Approximate values: calculated results with some random noise added.

Method: approximate HSE06; property: pairing energy (positive if bound) for neutral pair from neutral constituents; structure: a complex of Ge on a lattice site and Pt on a lattice site (Ge_Si–Pt_Si) in Si-I; value: -0.5 eV.
Property: pairing energy (positive if bound) for neutral pair from neutral constituents; system: a complex of substitutional Mg on the In site and H in an interstitial position (Mg_In–H_i) in cubic InP (F-43m, cubic); approximate HSE06 value: 1.58 eV.
The predicted pairing energy (positive if bound) for neutral pair from neutral constituents for Cu on Ga's site next to Mg on Ga's site in zinc-blende GaAs (F-43m), using approximate HSE06, is 0.07 eV.
Evaluating the pairing energy (positive if bound) for neutral pair from neutral constituents for a complex of substitutional C on the N site and substitutional Si on the B site (C_N–Si_B) in h-BN with approximate HSE06 gives about 2.2 eV.
The pairing energy (positive if bound) for neutral pair from neutral constituents obtained with approximate HSE06 for a complex of Sn on a lattice site and Fe in an interstitial position (Sn_Si–Fe_i) in diamond cubic Si is about -0.38 eV.
